These calculated values have been blurred a little, so none is exact

* wurtzite zinc monoxide, interstitial Ag diffusion, +1 charge state: approximate r2SCAN meta-GGA migration barrier (within the (0 0 1) plane) 0.14 eV
* GaP [F-43m], La migration by the vacancy mechanism, zinc-blende, on Ga's site, paired with a vacancy of Ga, charge -3: approximate r2SCAN meta-GGA (remark: The r2SCAN search in 216 sites also met a path whose top is at only about 2.2 eV) migration barrier (in all three dimensions) 2.82 eV
* β-gallium sesquioxide, interstitial K diffusion, +1 charge state: approximate HSE06 hybrid DFT migration barrier (along [0 1 0]) 0.27 eV
* bixbyite yttrium sesquioxide, vacancy-assisted diffusion of substitutional Ti on Y sites, -2 charge state: approximate r2SCAN meta-GGA migration barrier (in all three dimensions) 2.42 eV
* LiTaO3 [R3c], Co migration by the interstitial mechanism, rhombohedral, charge +3: approximate HSE06 hybrid DFT (remark: At the highest saddle the closed shell isn't the lowest electronic state; If the spin changes on the way, to 2 unpaired electrons, the barrier in r2SCAN could be as low as 1.93 eV; If the spin changes on the way, to 2 unpaired electrons, the barrier in HSE06 could be as low as 1.76 eV; If the spin changes on the way, to 4 unpaired electrons, the barrier in r2SCAN in the smaller cell could be as low as 2.35 eV) migration barrier (in all three dimensions) 2.74 eV
* zinc-blende gallium monoarsenide, interstitial vanadium diffusion, +2 charge state, unpaired electrons: 3: approximate HSE06 hybrid DFT migration barrier (in all three dimensions) 1.3 eV
* NiSi [Pnma], Zr migration by the vacancy mechanism, orthorhombic, on Ni's site, paired with a vacancy of Ni: approximate r2SCAN meta-GGA migration barrier (along [0 1 0]) 2.27 eV
* bixbyite diindium trioxide, interstitial Sb diffusion, +3 charge state: approximate HSE06 hybrid DFT (remark: In r2SCAN a form with the displaced host atom further from the guest, or the host further rearranged, lies up to 0.4 eV below the lowest compact form) migration barrier (in all three dimensions) 1.41 eV
* zinc-blende gallium(III) antimonide, vacancy-assisted diffusion of substitutional B on Ga sites, -3 charge state: approximate r2SCAN meta-GGA migration barrier (in all three dimensions) 1.87 eV
* zinc-blende ZnSe, interstitial Sn diffusion, neutral: approximate r2SCAN meta-GGA migration barrier (in all three dimensions) 0.21 eV
* garnet Y<sub>3</sub>Al<sub>5</sub>O<sub>12</sub>, interstitial Sb diffusion, -1 charge state: approximate HSE06 hybrid DFT (remark: In r2SCAN a form with the displaced host atom further from the guest, or the host further rearranged, lies up to 0.4 eV below the lowest compact form; The lowest form's or the saddle's largest moves, in the smaller cell and then in HSE06, add up to over 0.8 Å, so HSE06's value is less sure) migration barrier (in all three dimensions) 0.37 eV
* SiO2 [P3221], Pd migration by the interstitial mechanism, α-quartz, charge +1, unpaired electrons: 1: approximate r2SCAN meta-GGA migration barrier (along [0 0 1]) 0.33 eV
* BN [F-43m], Mn migration by the interstitial mechanism, zinc-blende, charge +2, unpaired electrons: 1: approximate HSE06 hybrid DFT (remark: If the spin changes on the way, to 3 unpaired electrons, the barrier in r2SCAN could be as low as 2.72 eV; If the spin changes on the way, to 3 unpaired electrons, the barrier in HSE06 could be as low as 2.59 eV) migration barrier (in all three dimensions) 3.47 eV
* rhombohedral yttrium oxide fluoride, interstitial He diffusion, neutral: approximate r2SCAN meta-GGA migration barrier (within the (0 0 1) plane) 2.21 eV
* YF3 [Pnma], Ta migration by the interstitial mechanism, orthorhombic, charge +5: approximate HSE06 hybrid DFT (remark: The lowest form's or the saddle's largest moves, in the smaller cell and then in HSE06, add up to over 0.8 Å, so HSE06's value is less sure) migration barrier (along [0 1 0]) 1.61 eV
* wurtzite gallium mononitride, interstitial Al diffusion, +1 charge state: approximate HSE06 hybrid DFT migration barrier (within the (0 0 1) plane) 1.25 eV
* rock-salt magnesium monoxide, interstitial Ni diffusion, neutral: approximate r2SCAN meta-GGA migration barrier (in all three dimensions) 0.85 eV
* GeO2 [P3121], Be migration by the interstitial mechanism, α-quartz, charge +2: approximate r2SCAN meta-GGA migration barrier (along [0 0 1]) 0.7 eV
* bcc wolfram, interstitial F diffusion: approximate r2SCAN meta-GGA migration barrier (in all three dimensions) 0.56 eV
* θ-aluminum(III) oxide, vacancy-assisted diffusion of substitutional Ca on Al sites, -4 charge state: approximate r2SCAN meta-GGA (remark: r2SCAN's barrier changed by +0.33 eV from the smaller supercell to the larger, so it may not be converged in the cell's size) migration barrier (along [0 1 0]) 2.84 eV
* zinc-blende indium monophosphide, interstitial Ta diffusion, +4 charge state, unpaired electrons: 1: approximate r2SCAN meta-GGA migration barrier (in all three dimensions) 1.5 eV
* WSe2 [P63/mmc], As migration by the interstitial mechanism, bulk 2H, charge 0, unpaired electrons: 1: approximate r2SCAN meta-GGA migration barrier (within the (0 0 1) plane) 0.75 eV
* monoclinic zirconium(IV) oxide, interstitial As diffusion, -1 charge state: approximate r2SCAN meta-GGA migration barrier (within the (1 0 0) plane) 1.69 eV
* cuprite red copper oxide, interstitial He diffusion, neutral: approximate HSE06 hybrid DFT migration barrier (in all three dimensions) 0.15 eV
* fcc iridium, vacancy-assisted diffusion of substitutional Ti on Ir sites: approximate r2SCAN meta-GGA migration barrier (in all three dimensions) 2.51 eV
* zircon-type ZrSiO<sub>4</sub>, interstitial W diffusion, +6 charge state: approximate r2SCAN meta-GGA migration barrier (along [0 0 1]) 1.83 eV
* zircon-type hafnium(IV) silicate, interstitial Ge diffusion, neutral: approximate HSE06 hybrid DFT (remark: The lowest form's or the saddle's largest moves, in the smaller cell and then in HSE06, add up to over 0.8 Å, so HSE06's value is less sure) migration barrier (along [0 0 1]) 0.59 eV
* tetragonal tin(II) oxide, interstitial Ge diffusion, neutral: approximate r2SCAN meta-GGA migration barrier (within the (0 0 1) plane) 0.56 eV
* zinc-blende ZnS, vacancy-assisted diffusion of substitutional In on Zn sites, -1 charge state: approximate r2SCAN meta-GGA migration barrier (in all three dimensions) 1.25 eV
* orthorhombic disilicon dinitride oxide, interstitial C diffusion, neutral: approximate HSE06 hybrid DFT (remark: At the highest saddle the closed shell isn't the lowest electronic state) migration barrier (in all three dimensions) 3.31 eV
* La2O3 [P-3m1], Pd migration by the interstitial mechanism, hexagonal, charge +2: approximate HSE06 hybrid DFT migration barrier (within the (0 0 1) plane) 1.83 eV
* rhombohedral lanthanum aluminium oxide, interstitial Si diffusion, neutral: approximate r2SCAN meta-GGA (remark: r2SCAN's barrier changed by -0.34 eV from the smaller supercell to the larger, so it may not be converged in the cell's size) migration barrier (in all three dimensions) 1.39 eV